A fitted model's guesses for known or invented materials (not simulated directly).

Calculations on a (10$\bar{1}$4) slab of AlCuO$_2$ in R$\bar{3}$m (from the bulk band edges) with ML-DFT-r2SCAN yield an ionization potential of 4.73 eV.

Calculations on a ($\bar{1}$11) slab of C$_{26}$H$_{28}$N$_6$ in P$\bar{1}$ (from the bulk band edges) with ML-DFT-HSE06 yield an ionization potential of 5.62 eV.

Calculations on a (210) slab of LaCa$_3$P$_3$ in P2$_1$3 (from the bulk band edges) with ML-DFT-HSE06 yield an ionization potential of 3.66 eV.

With ML-DFT-r2SCAN, we obtain for a (010) slab of SnLa$_2$O$_5$ in Cmcm (from the bulk band edges) an ionization potential of 6.01 eV.

Calculations on a (110) slab of TaAuO$_4$ in I4$_1$md (from the bulk band edges) with ML-DFT-r2SCAN yield an ionization potential of 7.54 eV.

Calculations on a (10$\bar{1}$0) slab of Ga$_2$Cs$_3$Cl$_9$ in P6$_3$/mmc (from the bulk band edges) with ML-r²SCAN+U+rVV10 yield an ionization potential of 6.94 eV.

With ML-DFT-HSE06, we obtain for a (102) slab of InCs$_3$As$_2$ in P2$_1$/c (from the bulk band edges) an ionization potential of 2.43 eV.

With ML-DFT-HSE06, we obtain for a (011) slab of C$_6$H$_{14}$Cl$_2$Na$_2$O$_9$S$_2$ in C2/c (from the bulk band edges) an ionization potential of 7.32 eV.

With ML-DFT-r2SCAN, we obtain for a (0001) slab of In$_3$P$_6$N$_{13}$ in R3m (from the bulk band edges) an ionization potential of 6.26 eV.

Calculations on a (110) slab of Fe$_2$BiGdO$_6$ in Cc (from the bulk band edges) with ML-DFT-r2SCAN yield an ionization potential of 5.42 eV.

With ML-r²SCAN+rVV10, we obtain for the (201) surface of Fr2Te3 in Pnma (from the bulk band edges) an ionization potential of 3.83 eV.

With ML-DFT-r2SCAN, we obtain for a (010) slab of NbSnF$_6$ in Cmce (from the bulk band edges) an ionization potential of 4.94 eV.

With ML-DFT-HSE06, we obtain for the (100) surface of Ti3GeN4O2 in C2/m (from the bulk band edges) an ionization potential of 6.83 eV.

With ML-DFT-r2SCAN, we obtain for a (105) slab of Ga$_2$AgAsS$_2$ in I$\bar{4}$m2 (from the bulk band edges) an ionization potential of 5.39 eV.

Calculations on a (10$\bar{1}$) slab of Al$_2$MnCoO$_6$ in P2$_1$ (from the bulk band edges) with ML-DFT-HSE06 yield an ionization potential of 7.31 eV.

Calculations on a (21$\bar{3}$4) slab of OsAgF$_6$ in R$\bar{3}$ (from the bulk band edges) with ML-DFT-r2SCAN yield an ionization potential of 7.65 eV.